Surrogate-model predictions

Calculations on a nearest-neighbor pair of an extra, interstitial Na atom and a Li interstitial in zinc-blende SiGe (an ordered alloy) with estimated HSE06 yield a binding energy (positive if they attract) (between neutral defects) of 0.13 eV.

With ML-predicted r2SCAN, we obtain for the -1 state of As atom at an interstitial site in tetragonal ZrO2 a migration barrier of 0.87 eV.

With surrogate HSE06, we obtain for Br on the O sublattice in the first coordination shell of the F interstitial in hexagonal La2O3 (remark: shallow levels aren't counted) a ε(+2/0) − E_V of 1.06 eV.

With ML-HSE06, we obtain for K on the Si sublattice as a nearest neighbour of the O interstitial in β-Si3N4 a binding energy with pair and constituents neutral of 2.04 eV.

With estimated HSE06, we obtain for the In_Al-Sr_Al pair in α-Al2O3 a binding energy evaluated at the conduction band's bottom of -0.33 eV.

With surrogate HSE06, we obtain for a single Li atom replacing Si as a nearest neighbour of the Al_Si substitutional defect in α-quartz SiO2 in P3221 (remark: shallow levels aren't counted) a transition level above valence band (-1/-2) of 3.27 eV.

Calculations on the Ta_Ga–V_Ga complex [-1] in zinc-blende GaAs with estimated r2SCAN yield a long-range migration barrier of 1.99 eV.

With surrogate r2SCAN, we obtain for diffusing Mo interstitials [+2] in 4H-SiC a hopping barrier for long-range diffusion of 2.76 eV.

With estimated HSE06, we obtain for the Fe_W substitutional defect in the first coordination shell of K occupying one W site in 2H-WS2 in P63/mmc a binding energy (positive if they attract) (between neutral defects) of 0.72 eV.

Calculations on a nearest-neighbor pair of interstitial Cr and Ba at a Zn site in wurtzite ZnO in P63mc with ML-HSE06 yield a fixed-charge binding energy (q = +3) of 0.09 eV.

With ML-estimated HSE06, we obtain for Fe at an interstitial site and Y at a site normally held by Ga on neighbouring sites in wurtzite GaN a binding energy (Fermi level at the valence band's top) of 0.22 eV.

Calculations on a Ba_B substitution next to Zr in place of one B atom in cubic BAs in F-43m with estimated HSE06 yield a Fermi-level-dependent binding energy at the conduction band's bottom of 0.51 eV.